{"formula": "Mg3AlAs3", "sg": "Pnma", "case": "for T = 300 K", "xc": "ML-DFT (r2SCAN)", "isotopically pure lattice thermal conductivity [W/(m K)]": 1.88}
{"formula": "LaScGe3O9", "sg": "R-3", "case": "neutral O vacancy (V(O)), O-rich conditions", "xc": "ML-DFT (r2SCAN)", "formation energy [eV]": 4.61}
{"formula": "Mo6Re", "sg": "C2/m", "xc": "ML-DFT (r2SCAN)", "shear modulus [GPa]": 131}
{"formula": "β-(In0.125Ga0.875)2O3/β-(Al0.375Ga0.625)2O3 (substrate: β-Al0.25Ga1.75O3(001))", "xc": "an ML model of a dielectric-dependent hybrid+SOC", "remark": "this method failed a lab check", "hole barrier from the first layer into the second [eV]": 0.06}